According to ML-HSE06 + spin-orbit coupling, the interface of InAlSb (6.25% In) with InAlAs (93.75% In) on GaSb(110) (remark: this method failed a lab check) has a conduction-band offset (In0.9375Al0.0625As minus In0.0625Al0.9375Sb) of -1.33 eV.
At the ML-HSE06 + spin-orbit coupling level, the interface of In0.5625Al0.0625Ga0.375As with In0.5Al0.5As0.75P0.25 on GaSb(001) (remark: this method failed a lab check) shows a conduction-band offset (In0.5Al0.5As0.75P0.25 minus In0.5625Al0.0625Ga0.375As) of 0.61 eV.